Learned estimates of DFT results

ML-r²SCAN with HSE06's shift gives melt-quenched amorphous Sn₀.₇₂Zn₀.₁₈W₀.₁O₁.₉₂ (remark: a learned potential made the glass; this method failed a lab check) an estimated band gap energy by the Tauc method of 2.8 eV.
ML-r²SCAN with HSE06's shift predicts that melt-quenched amorphous Mg₀.₆₂La₀.₃₈O₁.₁₉ (remark: a learned potential made the glass; this method failed a lab check) has an estimated band gap energy by the Tauc method of 5.0 eV.
ML-r²SCAN with HSE06's shift gives amorphous Nb70La30 oxide (remark: a learned potential made the glass; this method failed a lab check) an estimated band gap energy by the Tauc method of 4.4 eV.
ML-r²SCAN with HSE06's shift gives melt-quenched amorphous Si₀.₇Zr₀.₁₄Te₀.₁Hf₀.₀₆O₂ (remark: a learned potential made the glass; this method failed a lab check) an estimated band gap energy by the Tauc method of 5.2 eV.